Estimates for ideal, clean interfaces

Q: What does ML-r2SCAN+rVV10 give for the rhombohedral NaLuS$_2$(10-14)/cubic Li$_3$Sb(110) interface?
A: The interface separation energy is 0.6 J m⁻².

Q: What does ML-r2SCAN+rVV10 give for the Td-WTe$_2$(001)/stannite Cu$_2$CdSnTe$_4$(101) interface (remark: this method failed a lab check: work of separation)?
A: The interface separation energy is 0.26 J m⁻².

Q: What does ML-r2SCAN+rVV10 give for the tetragonal Ni$_3$P(101)/orthorhombic Ag$_2$SiO$_3$(010) interface (remark: this method failed a lab check: work of separation)?
A: The interface separation energy is 2.09 J m⁻².

Q: What does ML-r2SCAN+rVV10 give for the tetragonal TiAl$_3$(101)/cubic CoAl(110) interface?
A: The interface separation energy is 3.63 J m⁻².

Task: estimate the ML-r2SCAN+rVV10 result for a Na(110) coating on Al-terminated Nb$_2$AlC(0001) (211 MAX type) (remark: this method has passed no lab check, and failed one on pairs that react).
Answer: work of interfacial separation per unit area 1.15 J m⁻²

Q: What does ML-r2SCAN+rVV10 give for the tetragonal CuAu(110)/hexagonal Nb$_2$AlC(0001) interface?
A: The interface separation energy is 4.42 J m⁻².

Task: estimate the ML-r2SCAN+rVV10 result for the tetragonal VNi$_3$(001)/rhombohedral BaTiF$_6$(01-12) interface (remark: this method failed a lab check: work of separation).
Answer: interface separation energy 1.05 J m⁻²

Task: estimate the ML-r2SCAN+rVV10 result for a Ni(001) coating on KMgF$_3$(110) (cubic perovskite type) (remark: this method failed a lab check: a work of adhesion's change between two substrates).
Answer: work of interfacial separation per unit area 0.65 J m⁻²

Task: estimate the ML-r2SCAN+rVV10 result for P4/mmm NbIr(101) on F-43m InP(110) (remark: this method failed a lab check: work of separation).
Answer: interface separation energy 2.43 J m⁻²

Task: estimate the ML-r2SCAN+rVV10 result for the cubic AgBr(100)/cubic BaZrO$_3$(110) interface.
Answer: interface separation energy 0.67 J m⁻²

Task: estimate the ML-r2SCAN+rVV10 result for the orthorhombic CaAg(010)/tetragonal MgF$_2$(100) interface (remark: this method failed a lab check: work of separation).
Answer: interface separation energy 0.72 J m⁻²

Q: What does ML-r2SCAN+rVV10 give for P6/mmm YSi2(10-10) on Pm-3m VIr3(110)?
A: The interface separation energy is 4.81 J m⁻².

Task: estimate the ML-r2SCAN+rVV10 result for Fm-3m NdTe(100) on P-3m1 CaCd2Sb2(10-11) (remark: this method failed a lab check: work of separation).
Answer: interface separation energy 0.81 J m⁻²

Task: estimate the ML-r2SCAN+rVV10 result for P-6m2 TaN(10-10) on I4/m Hf5Te4(110).
Answer: interface separation energy 1.54 J m⁻²

Task: estimate the ML-r2SCAN+rVV10 result for the rhombohedral LiPb(01-12)/orthorhombic MgTi$_2$O$_5$(001) interface (remark: this method failed a lab check: work of separation).
Answer: interface separation energy 1.02 J m⁻²

Q: What does ML-r2SCAN+rVV10 give for the orthorhombic CrB(021)/foordite SnNb$_2$O$_6$(100) interface (remark: this method failed a lab check: work of separation)?
A: The interface separation energy is 1.65 J m⁻².

Q: What does ML-r2SCAN+rVV10 give for Fm-3m YP(100) on P63/mmc Ru(10-11)?
A: The interface separation energy is 2.84 J m⁻².

Q: What does ML-r2SCAN+rVV10 give for the L10 NbIr(101)/C40 NbGe$_2$(10-11) interface?
A: The interface separation energy is 3.55 J m⁻².

Q: What does ML-r2SCAN+rVV10 give for the cubic ZrRh$_3$(100)/tetragonal LiOH(001) interface (remark: this method failed a lab check: work of separation)?
A: The interface separation energy is 0.7 J m⁻².

Q: What does ML-r2SCAN+rVV10 give for a Tl(0001) coating on WO$_2$(100) (tugarinovite type) (remark: this method has passed no lab check, and failed one on pairs that react)?
A: The work of interfacial separation per unit area is 0.8 J m⁻².

Task: estimate the ML-r2SCAN+rVV10 result for I-4 Zr3Te(110) on P63/mmc Os(10-10).
Answer: interface separation energy 5.44 J m⁻²

Q: What does ML-r2SCAN+rVV10 give for P-3m1 PtSe2(0001) on Immm Na2PtO2(001) (remark: this method failed a lab check: work of separation)?
A: The interface separation energy is 0.53 J m⁻².

Q: What does ML-r2SCAN+rVV10 give for the cubic SrPd$_2$(100)/L12 ScRh$_3$(100) interface?
A: The interface separation energy is 3.21 J m⁻².

Q: What does ML-r2SCAN+rVV10 give for the rhombohedral RbTmO$_2$(0001)/rhombohedral RbDyO$_2$(10-14) interface?
A: The interface separation energy is 0.26 J m⁻².

Task: estimate the ML-r2SCAN+rVV10 result for R-3m Bi(01-12) on Pmmn Ag3Sn(001).
Answer: interface separation energy 0.95 J m⁻²

Q: What does ML-r2SCAN+rVV10 give for R3c Ag3AsS3(11-20) on Ibam SiSe2(010)?
A: The interface separation energy is 0.34 J m⁻².

Task: estimate the ML-r2SCAN+rVV10 result for the trigonal Ag$_2$F(10-10)/cubic ZrRh$_3$(110) interface.
Answer: interface separation energy 3.05 J m⁻²

Task: estimate the ML-r2SCAN+rVV10 result for the hexagonal MgB$_2$(10-11)/cubic Laves phase YNi$_2$(111) interface.
Answer: interface separation energy 3.13 J m⁻²

Q: What does ML-r2SCAN+rVV10 give for the D03 LaMg$_3$(111)/cubic Ir(100) interface?
A: The interface separation energy is 4.4 J m⁻².

Task: estimate the ML-r2SCAN+rVV10 result for the rhombohedral NdAlO$_3$(10-14)/ferroelectric orthorhombic ZrO$_2$(110) interface.
Answer: interface separation energy 2.61 J m⁻²

Q: What does ML-r2SCAN+rVV10 give for Fm-3m NbN(100) on R-3m BaSiF6(11-20) (remark: this method failed a lab check: work of separation)?
A: The interface separation energy is 0.53 J m⁻².

Task: estimate the ML-r2SCAN+rVV10 result for the fcc Pt(100)/cuprite Cu$_2$O(110) interface (remark: this method failed a lab check: work of separation).
Answer: interface separation energy 2.46 J m⁻²